Output of a DFT surrogate for materials that may not exist

| formula | symmetry | theory | root-mean-square Fermi velocity [×10⁵ m/s] |
|---|---|---|---|
| Zn$_{4}$Al$_{3}$Cu$_{4}$ | Immm | ML-r²SCAN | 10.4 |
| Ba2IrCaN | P4/mmm | ML-r2SCAN+rVV10 | 4.75 |
| Al$_{3}$GaZn$_{4}$Ba$_{2}$ | P-4m2 | ML-r²SCAN | 7.33 |
| ScMg4Rh5 | P4/mmm | ML-r²SCAN | 6.95 |
| AlPd$_{2}$Y | P6$_{3}$/mmc | ML-r²SCAN | 5.96 |
| Hf3B2Ir3 | P63/mcm | ML-r²SCAN | 3.69 |
| AlNiBa | P-1 | ML-r2SCAN+rVV10 | 3.18 |
| Zr$_{3}$BiBa$_{4}$O$_{12}$ | Im-3m | ML-r²SCAN | 2.99 |
| Al$_{5}$Ru$_{6}$Nb | Immm | ML-r²SCAN | 3.62 |
| GaZrCo$_{2}$ | P4/mmm | ML-r²SCAN | 4.95 |
| Ir$_{4}$ZrHf$_{2}$Sb$_{4}$ | Pm | ML-r²SCAN | 3.27 |
| Zr$_{4}$InC$_{2}$Bi | P-6m2 | ML-r²SCAN | 6.27 |
| Zn$_{11}$RhHf | Pmm2 | ML-r²SCAN | 5.78 |
| Ga$_{12}$CaLa$_{3}$ | P4/mmm | ML-r²SCAN | 7.32 |
| SnY$_{3}$S$_{6}$ | Cmc2$_{1}$ | ML-r²SCAN | 3.19 |
| Pd$_{4}$CeB | Cmmm | ML-r²SCAN | 3.41 |
| Ca3Pd7P4 | C2/m | ML-r²SCAN | 3.12 |
| Ga$_{7}$Sr$_{2}$Si | P-4m2 | ML-r²SCAN | 10.0 |
| IrVNbAl | F-43m | ML-r²SCAN | 2.98 |
| CaCoNiAs2 | I-4m2 | ML-r²SCAN | 5.07 |
| PdSn$_{3}$ScTb | Fmm2 | ML-r²SCAN | 4.66 |
| RuAg$_{2}$Cu$_{5}$Mg$_{3}$Hf | I4/mmm | ML-r²SCAN | 5.59 |
| SnIr$_{4}$Nb$_{3}$Pr$_{2}$ | P-4m2 | ML-r²SCAN | 2.96 |
| YRh3Mn4O12 | Im-3 | ML-r2SCAN+U | 2.00 |